Cu16 Ir7 O32 S1 [I222, orthorhombic] by ML-r2SCANh → energy of formation -0.81 eV/atom
Al1 Li1 Mg1 S4 Zn1 [P$\bar{1}$, triclinic] by ML-DFT (r2SCAN) → energy of formation -1.36 eV/atom